Please note that all values here are machine-learned estimates of the indicated method's results, not actual calculations or measurements. Some random noise has been added.

With ML-hybrid DFT (HSE06), the binding energy (positive if they attract) (between neutral defects) for Mn on Ge's site next to interstitial O in zinc-blende SiGe (F-43m, an ordered alloy) is about 1.3 eV.
The short answer is that the ML-r2SCAN+rVV10 relaxed separation work for W(110) on NbN(110) with 9.7 oxygen atoms per square nanometre trapped beneath the film (remark: this method has passed no lab check, and failed one on pairs that react) is 1.45 J/m^2.
Turning to the Hf(0001)-on-baddeleyite-structured HfO$_{2}$(111) interface carrying chlorine at 8.9 atoms per nm² (remark: not checked against measurements), the ML-DFT (r2SCAN) relaxed work of separation amounts to 0.01 J/m^2.
The ML-hybrid DFT (HSE06) binding energy (positive if they attract) (between neutral defects) for the As_{Si}–Se_{Si} center in zinc blende Si0.5Ge0.5 (F-43m, ordered alloy) is 0.6 eV.
Modelling Rh(111) on CaCO$_{3}$(10-14) with 1/4 ML of aluminum trapped beneath the film (remark: not checked against measurements) with ML-DFT (r2SCAN), one finds that the work of separation (relaxed separated slabs minus the joined interface, per unit area, with the impurity on its preferred side) is 0.6 J/m^2.
Checked the ML-hybrid DFT (HSE06) pair binding energy (neutral pair from neutral constituents, isolated defects minus complex) for a substitutional As impurity at the O site next to an interstitial Fe atom in ZrHfO$_4$ (#7, an ordered alloy) and got 2.7 eV.
The binding energy of the complex (neutral pair from neutral constituents, > 0 is attractive) for Al on Si's site next to Zn on Si's site in diamond cubic Si (Fd-3m), according to ML-hybrid DFT (HSE06), is 0.8 eV.
Next is the vacancy–Ga complex (v(S)–Ga(W)) in tungstenite (WS₂) (P6₃/mmc), where ML-hybrid DFT (HSE06) puts the binding energy (positive if they attract) (between neutral defects) at about 1.2 eV.
Note on the phosphorus-on-Si substitution in the interfacial region of a-HfTiO$_{4}$/Si(100) (remark: an idealized interface; a learned potential made the glass): dopant segregation energy with ML-DFT (r2SCAN) is -0.5 eV.
ML-hybrid DFT (HSE06) E_bind for neutral pair from neutral constituents (isolated defects minus complex) for Ba on Si's site next to interstitial Na in HfSiO4 (I41/amd): about 7.06 eV.
Within the ML-hybrid DFT (HSE06) approximation, the binding energy of the complex (neutral pair from neutral constituents, energy released on pairing) for a Cu–F defect pair (Cu_Be–F_i) in wurtzite BeO (P6_3mc) takes the value 2.54 eV.
